## Al2Te3 [Cc], Te on Al's site
ML-r²SCAN with HSE06 band edges results
remark: further charges may be stable
acceptor ionization energy (-/0): 0.66 eV